These calculated values have been blurred a little, so none is exact.

The dopant energy at the interface relative to that in bulk Si0.5Ge0.5 for interstitial Cu at the Si0.5Ge0.5/Si(111) interface (0.65×10¹⁴ cm⁻²) (remark: another sort of site lies lower; the alloy is an ordered stand-in), according to approximate r2SCAN meta-GGA, is about -0.22 eV.
The approximate r2SCAN (VASP, relaxed) number for the segregation energy relative to the bulk of substitutional As on Si site 2 (2 Ti and 2 Si neighbors) in layer 1 of the a-Ti0.50Si0.50/Si interface (sample 10) is about -1.40 eV.
For reference, the approximate r2SCAN (VASP, relaxed) segregation energy relative to the bulk for the Se_Si defect with 2 Ge and 2 Si in its coordination shell at site 1 in plane 3 of the Si0.5Ge0.5/a-Ti0.50(Si,Ge)0.50 junction (wide sample 4) is about -0.84 eV.
If you need the n-type barrier height for cubic InSb(110) with a hexagonal LaCu2(10-10) overlayer (remark: this method failed a lab check: a barrier's change between two metals on one substrate), approximate r2SCAN+rVV10 with HSE06 band edges gives about 0.10 eV.
Checked the approximate r2SCAN (VASP, relaxed) segregation energy relative to the bulk for the Al-for-Si substitution in layer 5 of a-Ti0.50(Si,Ge)0.50/Si0.5Ge0.5 interface sample 2 (site 1, NN: 2 Ge + 2 Si) and got about -0.4 eV.
[approximate r2SCAN with HSE06 band edges] The n-type barrier height for the NbZn3/6H-SiC(000-1) interface (remark: this method failed its lab check) is 1.96 eV.
In this work, the dopant energy at the interface relative to that in bulk Si0.5Ge0.5 for Be_Ge or Be_Si at the Si0.5Ge0.5/Ge(001) heterointerface (1.55×10¹⁴ cm⁻²) (remark: the alloy is an ordered stand-in) at the approximate r2SCAN meta-GGA level is -0.49 eV.
For ZrSeS on HfSe2 (remark: this method failed a lab check: barrier for holes), approximate r2SCAN+rVV10 with HSE06 band edges gives the ΔE_v (HfSe2 relative to ZrSeS) as 0.28 eV.
Applied to orthorhombic PtGeSe(010) on a tetragonal BiOBr(001) substrate, approximate r2SCAN+rVV10 with HSE06 band edges gives the ΔE_v (PtGeSe relative to BiOBr) as 1.63 eV.
The value we adopt for the approximate r2SCAN meta-GGA partitioning energy (bulk Ge minus bulk Si0.25Ge0.75) of In_Ge or In_Si at the Ge/Si0.25Ge0.75(001) heterointerface (1.59×10¹⁴ cm⁻²) (remark: the alloy is an ordered stand-in) is about -0.1 eV.
